Surrogate-model predictions for real and hypothetical materials (not first-principles results).

Calculations on a neutral missing O atom in La3V2AsO12 (Pnma, no. 62) (under oxygen-rich conditions) with ML-r2SCAN+U yield a defect formation energy of 2.24 eV.

Calculations on a neutral missing Ni atom in NiFeRh3In (P3m1, no. 156) (under nickel-rich conditions) with ML-DFT (r2SCAN) yield a defect formation energy of 0.88 eV.

With ML-DFT (r2SCAN), we obtain for a neutral missing O atom in Pb2TiO6 (P4_2/mnm, no. 136) (under oxygen-rich conditions) a defect formation energy of 1.71 eV.

Calculations on a neutral missing N atom in Nd13TiO7N9 (Pm, no. 6) (under nitrogen-rich conditions) with ML-DFT (r2SCAN) yield a defect formation energy of 3.70 eV.